Estimates, from a fitted model

ML-estimated bandgap [electronvolts]:
InBSe3 | 2.0
HfS1.3Se0.7 | 1.6
HfCs2Br6 | 4.2
LiCsSrP2O7 | 7.1
Ti1.56V0.44O3 | 0.14
YbCrFe2N6 | 0.60
R-3m Cs0.9Ag0.1LaO2 | 4.0
Gd0.8Y1.2Na0.3O2.92 | 5.6
Sn0.3Ge0.7Se | 1.0
Sb16H9Br3 | 1.3
NdH2BrO5 | 4.7
K2Cr3Ta4O20 | 2.3
CeTl5BrO11 | 2.4
Na0.13Cs0.87AsSe2 | 1.8
AlSb2Tc2ICl4 | 1.6
CeN5 | 3.1
Ba2In2NiAs2O11 | 2.8
Sr2ZnO3 | 4.1
CsTePbO3F | 3.5
CaBiBrO2 | 3.4
Zn3CuTeO7 | 2.8
Sr0.4Ca1.6NbScO6 | 4.0
Y3B(SO)3 | 2.7
Rb2NaScI6 | 2.8
FeGa2.7Al0.3 | 0.39
Cc Na2In2SnS6 | 2.8
H6PdCl6O20 | 3.0
MnH6Ru3N4O4 | 1.6
Yb2TiZnO6 | 3.5
Na5InSe4 | 2.6
Li2BeSnS4 | 3.1
Cs2Mg10Zn3Sn3O20 | 4.4